Learned estimates of DFT results for known or invented materials.

R-3c Zr3O(0001) on P63/mmc Ti(10-10) was studied in ML-r²SCAN+rVV10 (remark: this method failed a lab check), where its interface separation energy equals 4.18 J m-2.